Compound & Symmetry & Case & Theory & Remark & Result \\
\hline
Al$_2$Cd$_2$Hf$_8$N$_5$ & P-3m1, trigonal & - & ML-r²SCAN & - & predicted bandgap energy 0.00 eV \\
C$_{15}$H$_{15}$IS$_3$ & P2$_1$, monoclinic & - & ML-r2SCAN+rVV10 & - & heat of formation 0.01 eV per atom \\
Ag2GeP2Pb4O12 & Fmmm & (111) surface & ML-r²SCAN & - & VBM depth below vacuum 5.13 eV \\
Zn3Ga2O6 & C2 & - & ML-HSE & - & predicted bandgap energy 3.15 eV \\
glassy Fe$_{43}$P$_{32}$B$_{25}$ & - & - & ML-r²SCAN & a learned potential made the glass & ρ 5.71 g/cm³ \\
Al$_2$InIr & Cmcm, orthorhombic & - & ML-r²SCAN & - & Drude plasma energy ħΩ_p 4.47 eV \\
glassy 98SiO$_2$-2Ta$_2$O$_5$ (mol%) & - & - & ML-r²SCAN & a learned potential made the glass & formation energy -2.92 eV per atom \\
Ga$_6$Gd$_2$Cs & Immm, orthorhombic & - & ML-r²SCAN & - & bulk modulus K 47.6 GPa \\
VMn$_6$CaNa$_8$O$_{16}$ & P-1, triclinic & - & ML-r2SCAN+U & - & shear modulus G 64 GPa \\
C$_{10}$H$_8$BeN$_6$S$_2$ & Cmce, orthorhombic & - & ML-r2SCAN+rVV10 & - & hole eff. mass 5.0 m_e \\
Ag2CdGe3S8 & P1 & - & ML-HSE & - & predicted bandgap energy 2.61 eV \\
ZrO$_2$(110) [Fm-3m] deposited on PdF$_4$(100) [Fdd2] & - & - & ML-r2SCAN+rVV10 with HSE06 band edges & - & ΔE$_v$ (ZrO$_2$ relative to PdF$_4$) 0.86 eV \\